Machine-learning estimates, not calculations

* F-43m InP(111)A on R-3m RbLuSe2(0001): ML-r2SCAN+rVV10 ideal work of separation (W_sep) 0.31 J m⁻²
* tetragonal BaTe3(100) on a cubic ZnSe(110) substrate: ML-r2SCAN+rVV10 ideal work of separation (W_sep) 0.29 J m⁻²
* orthorhombic TiB(101) on an orthorhombic GeSe(100) substrate: ML-r2SCAN+rVV10 (remark: this method failed a lab check: work of separation) ideal work of separation (W_sep) 3.09 J m⁻²
* cubic FeNi3(111) on a cubic LaS(100) substrate: ML-r2SCAN+rVV10 ideal work of separation (W_sep) 2.2 J m⁻²
* Fm-3m Ag(110) on R32 Ni3Se2(10-11): ML-r2SCAN+rVV10 ideal work of separation (W_sep) 1.38 J m⁻²
* Y(0001) on B-ended W2B(001) (CuAl2 structure): ML-r2SCAN+rVV10 (remark: this method has passed no lab check, and failed one on pairs that react) separation work 3.51 J m⁻²
* hexagonal K3Sb(10-10) on an orthorhombic BaCu2S2(100) substrate: ML-r2SCAN+rVV10 ideal work of separation (W_sep) 1.1 J m⁻²
* Ag(001) on MoSi2(101): ML-r2SCAN+rVV10 (remark: this method has passed no lab check, and failed one on pairs that react) separation work 2.37 J m⁻²
* P63/mmc Ru(0001) on I41/amd Zr9S2(101): ML-r2SCAN+rVV10 ideal work of separation (W_sep) 4.42 J m⁻²
* Pm-3m MgAu(100) on R-3m RbLuO2(10-14): ML-r2SCAN+rVV10 (remark: this method failed a lab check: work of separation) ideal work of separation (W_sep) 0.84 J m⁻²
* cubic SrHg(110) on a cubic LaSn3(110) substrate: ML-r2SCAN+rVV10 ideal work of separation (W_sep) 1.39 J m⁻²
* Fm-3m Th(100) on Fd-3m Si(100): ML-r2SCAN+rVV10 (remark: this method failed a lab check: work of separation) ideal work of separation (W_sep) 2.66 J m⁻²